Si0.6875Ge0.3125/Si0.59375Ge0.40625 on Si0.875Ge0.125(001); ML-HSE06 with spin–orbit coupling (remark: this method failed a lab check); valence-band offset (Si$_{0.6875}$Ge$_{0.3125}$ minus Si$_{0.59375}$Ge$_{0.40625}$): -0.10 eV
KNaCaSn (space group F-43m); ML-r2SCAN meta-GGA; bulk modulus: 21.3 GPa
Bi$_{14}$GeTcAs$_8$S$_{12}$ (space group P2$_1$); ML-r2SCAN meta-GGA; direction-averaged coefficient of linear thermal expansion (CLTE) at room temperature: 14.1 ppm/K
Hf$_2$Se$_3$ (space group P2$_1$/m), Se–Hf antisite pair, charge: 0; ML-r2SCAN+rVV10; energy cost of swapping two nearby atoms: 6.23 eV